Learned estimates of DFT results (not first-principles results).

[ML-r2SCAN+rVV10] non-crystalline lutetium zirconium strontium oxynitride (Lu0.62Zr0.25Sr0.13O1.424N0.091) (remark: a learned potential made the glass): Young modulus = 110 GPa
[ML-r2SCAN+rVV10 with HSE06 band edges] Pbcn AlTaO4(001) on C2/c BiVO4(110), fit 3: band offset VBM(AlTaO4) − VBM(BiVO4) = -0.94 eV
[ML-r2SCAN+rVV10 with HSE06 band edges] monolayer h-BN on Ti(0001) (remark: this method failed a lab check): Schottky barrier height for electrons = 1.91 eV
[ML-r2SCAN+rVV10 with HSE06 band edges] cubic BaZrO3 (100) on top of TiO2 (100) (P4_2/mnm), lattice match 2: band offset VBM(BaZrO3) − VBM(TiO2) = 0.22 eV
[ML-HSE] NaCa2NpO6 in R3: optical permittivity ε_opt = 3.55
[ML-r2SCAN+U] BaAg2Ta2O7 (101) surface in P4/mmm: IP = 5.42 eV
[ML-r²SCAN] Bi2Ni2O2FeSe in P4mm (remark: without LO-TO splitting): top zone-centre optical mode = 436 1/cm
[ML-r²SCAN] Cd3Si/amorphous HfSiO4 gate stack (remark: a learned potential made the glass; this method failed a lab check): effective work function (EWF) = 4.11 eV
[an ML model of the study of a defect (r2SCAN+rVV10, against HSE06's band edges)] Ag2SiTe2Se in Cmc21, interstitial Cu (remark: further charges may be stable): E_form (mid-gap Fermi level, growth conditions favoring the defect) = 1.02 eV
[ML-r²SCAN] BaClO3 (210) surface in Pm-3m: E_vac − EF = 4.48 eV
[ML-r²SCAN] Sc15FeTa16O64 in C2: heat of formation = -3.44 eV per atom
[ML-r²SCAN] Sr3Ta2O7 in I4/mmm: B0 = 163 GPa
[ML-r²SCAN] Sr4RhPd in C2/c: B0 = 26.2 GPa
[ML-r²SCAN] Zn2Ge3O8 in Pmn2_1: hole effective mass = 3.7 m₀
[ML-OFR2] Ca3Sb2Ga9 in Immm: estimated energy gap = 0.00 eV
[ML-r²SCAN] SmCo2Be2 in I4/mmm, (103) surface: E_vac − EF = 3.71 eV
[ML-HSE] LaYNiPd in Amm2: estimated energy gap = 0.00 eV
[ML-r2SCAN+rVV10 with HSE06 band edges] cubic SrF2 (110) on top of zinc-blende AlSb (110): band offset VBM(SrF2) − VBM(AlSb) = -6.20 eV
[ML-r²SCAN] amorphous SiO2/HfO2 interface modified by an oxide layer of 75 at.% Pb and 25 at.% Te on a cation basis (remark: a learned potential made the glass; this method failed a lab check; the HfO2 is largely crystalline): gate threshold voltage shift = -0.854 V
[ML-r²SCAN] BaGa2Si2O8 in P2_1/c, at 300 K: κL (isotopically pure) = 2.66 W/(m K)
[ML-r2SCAN+U] CuTaO4 in I4_1md: electron effective mass m* = 3.2 m₀
[ML-r2SCAN with HSE06 band edges] CuBSe2 in Pna21, Mg on Cu's site (remark: further charges may be stable): E(+1/0) - E_VBM = 2.23 eV
[ML-r2SCAN+rVV10] P-3m1 ZrS2(0001) on Fd-3m Si(100), fit 3 (remark: this method failed a lab check): work per unit area to separate the interface into two free surfaces = 0.87 J/m²
[ML-GGA-PBEsol] YCo4Sn2Ge4 (111) surface in I-42m: E_vac − EF = 4.32 eV
[ML-r²SCAN] VMn2Co5 (010) surface in Amm2: r²SCAN adsorption energy of NH3 = -1.15 eV
[ML-r²SCAN] LiPaPd6 (311) surface in P4/mmm: r²SCAN adsorption energy of H2O = -0.79 eV
[ML-r²SCAN] Cu3GeSe2S2 in Fmm2: estimated energy gap = 0.00 eV
[ML-r²SCAN] Ti2CuSi2 in P4/mbm: modulus of rigidity = 98 GPa
[ML-r2SCAN+rVV10 with HSE06 band edges] SbGa3Se6 in P2_1/m, I incorporated on the Se sublattice (I_Se), in the growth that favours it most (remark: further charges may be stable): E_form (EF at midgap) = 1.02 eV
[ML-r²SCAN] Ti2Au5As2 in P-1: room-temperature resistivity = 86 μΩ·cm
[ML-r²SCAN] Ti3Ni12Ga in P-6m2: B0 = 213 GPa
[ML-HSE] Lu4Mg3Si6Hg2O23 in Pm, (001) surface, from the bulk band edges: IP = 7.89 eV